Rough figures, taken from calculations and perturbed at random.

For the (134) Σ13 coincidence-site-lattice boundary of rhodium with an interstitial sulfur atom in hole 3, the energy of segregation per defect expected from approximate DFT (r2SCAN) is -2.95 eV.
When a Σ5(310) boundary in Cu with O segregated interstitially at positions 1, 2 and 3 is treated with approximate DFT (r2SCAN), the energy of segregation per defect is -1.1 eV.
Within approximate DFT (r2SCAN), the energy of segregation per defect for a Σ13(510) grain boundary in Cu with its roomy atom taken out and S for its tight atom comes to -1.04 eV.
The entry for a Σ13(320) grain boundary in molybdenum with carbon replacing the host atom at the expanded site and sulfur replacing that at the compressed site records the approximate DFT (r2SCAN) energy of segregation per defect as about -2.00 eV.
Approximate LDA (Quantum ESPRESSO, on a learned potential's structure) puts the energy of segregation per defect for the Mo Σ5(210) grain boundary with S at interstitial site 1 at -2.6 eV.
The approximate LDA (Quantum ESPRESSO, on a learned potential's structure) result for the energy of segregation per defect of the Mo Σ5(210) grain boundary with S at interstitial site 1 is -2.85 eV.
The approximate r2SCAN (VASP, on a learned potential's structure, mesh ang: 32) value of the energy of segregation per defect for a Σ11(113) GB in Rh with substitutional P at the compressed site (2× supercell) is about -0.15 eV.
Question: For a Σ = 11 (332) CSL boundary in copper with C inserted in void 1 and O in place of the loosely packed Cu atom, what is the energy of segregation per defect in approximate r2SCAN (Ansatz, on a learned potential's structure, coarse mesh)? Answer: about -0.8 eV.
What does approximate DFT (r2SCAN) give for the energy of segregation per defect of a Σ9(221) CSL boundary in Mo with S inserted interstitially at site 1? -3.34 eV.
The short answer is that the approximate DFT (r2SCAN) energy of segregation per defect for the H-decorated Σ11(113) boundary in Rh (interstitial position 1) is about -0.12 eV.
According to approximate r2SCAN (VASP, on a learned potential's structure, cutoff ev: 450, mesh ang: 32), the energy of segregation per defect for the Cu Σ5(310) grain boundary with C at interstitial site 1 equals about -0.72 eV.
Within the approximate r2SCAN (VASP, on a learned potential's structure, coarse mesh) approximation, the energy of segregation per defect for the C-doped Mo Σ3(110) twist GB (interstitial site 2) takes the value -1.3 eV.
With exchange and correlation described by approximate DFT (r2SCAN), the energy of segregation per defect for the O-doped Ru (10-13) GB (substitutional, loose site) is about -0.38 eV.
